These calculated values have been blurred a little, so none is exact

approximate HSE06 run on zinc(II) oxide (ZnO), Ga dopant on a Zn site neighboring a Cl dopant on an O site finished: binding energy (positive if they attract) (Fermi level at the conduction band's bottom) = -1.18 eV
approximate HSE06 run on wurtzite GaN (P63mc), Fe on Ga's site next to interstitial Ga (remark: Fe_Ga–Ga_i(+1) has rearranged away from the named sites) finished: binding energy (positive if they attract) (between neutral defects) = 3.83 eV
approximate HSE06 run on cadmium telluride (CdTe), P dopant on a Te site neighboring an As dopant on a Te site finished: binding energy (positive if they attract) (Fermi level at the conduction band's bottom) = -0.49 eV
approximate HSE06 run on monoclinic HfO2 (P21/c), Nb on Hf's site next to Sr on Hf's site (remark: the host may rearrange around Sr_Hf(0)) finished: binding energy (positive if they attract) (between neutral defects) = 3.25 eV
approximate HSE06 run on bixbyite indium(III) oxide, W dopant on an In site neighboring a C dopant on an O site (remark: a level of C_O–W_In may be missing) finished: binding energy (positive if they attract) (C_O(+2) + W_In(+3) + 2 e⁻ → C_O–W_In(+3)) = 0.53 eV
approximate HSE06 run on silicon (Si), Co interstitial neighboring a substitutional B atom finished: binding energy (positive if they attract) (between neutral defects) = 1.16 eV
approximate HSE06 run on baddeleyite (zirconium dioxide), F interstitial neighboring a Nb dopant on a Zr site (remark: Nb_Zr–F_i can rearrange into a lower defect; the host may rearrange around F_i(0); F_i can rearrange into a lower defect) finished: binding energy (positive if they attract) (between neutral defects) = 2.62 eV
approximate HSE06 run on beta-Ga2O3 (C2/m), Fe on Ga's site next to S on O's site (remark: Fe_Ga–S_O(+5) may not be converged; the host may rearrange around Fe_Ga–S_O(+5); S_O(+4) may not be converged; the host may rearrange around S_O(+4)) finished: binding energy (positive if they attract) (Fe_Ga(+1) + S_O(+4) → Fe_Ga–S_O(+5)) = 0.6 eV
approximate HSE06 run on monoclinic ordered Hf0.5Zr0.5O2 (Pc), H interstitial neighboring a W dopant on a Hf site, an ordered alloy finished: binding energy (positive if they attract) (W_Hf(+2) + H_i(+1) → W_Hf–H_i(+3)) = -0.36 eV